Cs₁₀Ag₅MnTa₄Te₂₀ in Cm, monoclinic
functional: ML-r²SCAN+rVV10
electron effective mass: 3.2 electron masses

Y₃CrGe₉Rh₆Se₁₅ in P2₁, monoclinic
functional: ML-r2SCAN
electron effective mass: 1.92 electron masses

B-terminated TiB₂(0001) with a W(110) overlayer
functional: ML-r²SCAN+rVV10
remark: this method failed a lab check
work of separation: 6.20 J/m²

Bi₃Mn₂O₇ in C2/c, monoclinic
functional: ML-r²SCAN+U
estimated band gap: 0.63 eV

PtSn2 on N-terminated diamond(111)
functional: ML-r²SCAN with HSE06 band edges
remark: this method failed a lab check
electron barrier: 0.63 eV

Zr₃NiRh₂ in P4/mmm, tetragonal, (103)-oriented surface
functional: ML-RPBE
adsorption energy of N by RPBE: -1.98 eV

La8Zr4In3Ga9 in R-3m
functional: ML-r2SCAN
bulk modulus: 65 GPa

1L-arsenene/Zr(0001)
functional: ML-r²SCAN+rVV10
unrelaxed work of separation: 4.05 J/m²

Al₂In₃Ga₆Te₆S₃ in C2/c, monoclinic, (100)-oriented surface, from the bulk band edges
functional: ML-r2SCAN
ionization energy: 4.68 eV

NiRhAl in P3̄m1, trigonal, (011̄1)-oriented surface
functional: ML-r2SCAN
adsorption energy of CH3 by r2SCAN: 0.37 eV

ordered K₀.₂₅Na₀.₇₅TaO₃ in R3c, rhombohedral
functional: ML-DD-r²SCANH with spin-orbit coupling
estimated band gap: 4.83 eV

Sr₂Ru₃Ge₅ in Ibam, orthorhombic, (011)-oriented surface
functional: ML-r2SCAN
work function: 3.67 eV

NaNbO₃/YScO₃ on Ba₀.₅Pb₀.₅TiO₃(001)
functional: an ML model of a dielectric-dependent hybrid + SOC
remark: this method failed a lab check
electron barrier from the first layer into the second: 3.41 eV

lithium metatitanate in C2/c, monoclinic
functional: ML-r2SCAN
static dielectric constant: 35.5

Rb₂CaPaSe₄ in P2/m, monoclinic, (100)-oriented surface
functional: ML-RPBE
adsorption energy of H by RPBE: 0.32 eV

F in Co at 450 K
functional: ML-r2SCAN
free energy of segregation to grain boundaries: -1.32 eV

Fe4ZnAl3 in Im-3m, Fe and Zn on each other's sites, charge: 0
functional: ML-r2SCAN
energy to exchange two nearby atoms: -0.02 eV

La(111) on SrF2(111) (fluorite structure)
functional: ML-r²SCAN+rVV10
remark: this method failed a lab check
work of separation: 0.64 J/m²

iridium in Fm3̄m, cubic, dilute Au solute
functional: ML-r2SCAN
heat of solution from its element: 1.44 eV

SiGe(110) (F4̄3m) contacted by HgIn(011̄2) (R3̄m)
functional: ML-r²SCAN+rVV10 with HSE06 band edges
remark: this method failed a lab check
electron barrier: 0.86 eV

manganese sesquioxide in P2₁/c, monoclinic
functional: ML-r2SCAN
electronic permittivity: 8.1

K3ScF6 in P21/c
functional: ML-r2SCAN
electron effective mass: 0.69 electron masses

tristrontium dibismuthide in P3̄m1, trigonal, T = 300 K
functional: ML-r²SCAN+rVV10
isotopically pure lattice thermal conductivity: 1.10 W/(m K)

RbLiHgSe₂ in P2₁/c, monoclinic
functional: ML-HSE06
estimated band gap: 2.13 eV

Cu₂O(110) (Pn3̄m) contacted by Ni₂Si(001) (Pnma)
functional: ML-r²SCAN+rVV10 with HSE06 band edges
remark: this method failed a lab check
electron barrier: 0.95 eV

KAg₃Te₂ in P4̄, tetragonal
functional: ML-r2SCAN
mean lattice thermal conductivity with one isotope of each element at 300 K by the Boltzmann equation in r2SCAN: 0.299 W/(m K)

SiGaB in Fmmm, orthorhombic
functional: ML-r2SCAN
estimated band gap: 0.00 eV

NiMo9O15 in P-1, (10-2) surface
functional: an ML model of the study of adsorption in HSE06+D4 (starting from r²SCAN+rVV10's structures)
adsorption energy of CO by HSE06+D4: -1.53 eV

CdIBr in R3m
functional: ML-r²SCAN+rVV10
bulk modulus: 20.0 GPa

Fe₂Mn₃O₆ in P1̄, triclinic
functional: ML-r²SCAN+U
formation energy: -1.83 eV per atom

Na₂Sb(SO₄)F₃ in Cmce, orthorhombic
functional: ML-HSE06
estimated band gap: 6.13 eV

bilayer YBr3
functional: ML-r²SCAN+rVV10
remark: this method failed a lab check
work of separation: 0.160 J/m²